SiS<sub>2</sub>O<sub>8</sub> (C2/m, no. 12), at 300 K by ML-r2SCAN+rVV10 -> lattice thermal conductivity 6.2 W/(m K)
Nb<sub>6</sub>TeI<sub>9</sub> (P-1, no. 2) by ML-r2SCAN+rVV10 -> cohesive energy 4.05 eV/atom